Rough figures, taken from calculations and perturbed at random

1. 4H-carborundum (No. 186), B replacing C paired with As replacing Si: approximate HSE06 binding energy for (As_Si–B_C)× formed from As_Si• + B_C′ (energy cost of separating the pair) 1.35 eV